Task: estimate the ML-r2SCAN+rVV10 result for Li2Ge3Br8 [P41212].
Answer: hole mass 1.93 m_e

Q: What does ML-r2SCAN give for Bi0.44Te0.43Ti0.13Ox glass (remark: a learned potential made the glass)?
A: The static dielectric constant is 26.0.

Q: What does ML-r2SCAN+rVV10 with HSE06 band edges give for a Fm-3m NiSi2(110) contact on R-3m B(11-20) (remark: this method failed a lab check)?
A: The electron barrier is 1.95 eV.

Task: estimate the ML-r2SCAN+rVV10 result for cubic Mg3Zn12SnS16 [I-43m] (at 300 K).
Answer: isotopically pure lattice thermal conductivity 7.0 W/(m K)